Calculated results with some random noise added

| Compound | Space group | System | Functional | Remark | Result |
|---|---|---|---|---|---|
| 4H-SiC | P6<sub>3</sub>mc, #186 | vanadium on the Si site adjacent to a H interstitial defect | approximate HSE | - | (0/-1) level's depth below the conduction band minimum 0.98 eV |
| polar orthorhombic HfO2 | - | C on O's site next to Ti on Hf's site | approximate HSE06 | - | transition level below conduction band (-2/-3) 1.4 eV |
| zinc-blende SiGe | - | carbon replacing a silicon atom paired with an extra, interstitial hydrogen atom, an ordered alloy | approximate HSE06 | C_Si–H_i(+1) can rearrange into a lower defect; C_Si–H_i can rearrange into a lower defect | CBM-referenced depth of ε(+1/0) 0.7 eV |